Learned estimates of DFT results for materials that may not exist (not simulated directly)

With ML-r2SCAN meta-GGA, we obtain for the CoSi₂/InGaAs₂(110) interface an interface energy of 1.5 J/m².
Calculations on monoclinic Mn₁₃Al₄Ga₂W₂O₂₈ (C2/m) with ML-r2SCAN+U yield a shear modulus of 57 GPa.